# Output of a DFT surrogate for possibly hypothetical materials (not first-principles results)

Task: estimate the ML-r2SCAN result for K3Ge2P4 in P42mc.
Answer: binding energy E$_{pol}$ of a hole polaron 42 meV

Q: What does ML-HSE06 give for monoclinic Al$_{2}$SrO$_{4}$?
A: The electronic contribution to the polarizability is 8 Å³ per formula unit.

Task: estimate the ML-r2SCAN + SOC result for Zn$_{7}$CaB$_{4}$As$_{4}$O$_{24}$ in No. 15.
Answer: spin-splitting energy ΔE (CB) 0 meV

Q: What does ML-r2SCAN give for Rh$_{5}$In$_{5}$Zn$_{2}$ in No. 12?
A: The spectral reflectance R(λ) at 650 nm is 55 %.

Q: What does ML-r2SCAN give for Fe$_{4}$Cr$_{3}$MnAs$_{2}$N$_{6}$ in No. 166?
A: The cell volume per atom is 11 Å³/atom.

Task: estimate the ML-r2SCAN result for Ba3AlN3 in P21/c.
Answer: bulk modulus under hydrostatic loading 62 GPa

Q: What does ML-r2SCAN give for W$_{4}$Rh$_{18}$AgCrSc$_{3}$Hf in No. 157?
A: The spin polarisation of the current is -10 %.

Task: estimate the ML-r2SCAN result for Ga$_{8}$Cd$_{9}$Zn$_{3}$P$_{16}$ in No. 2.
Answer: hole effective mass including the polaron correction 0.5 m_e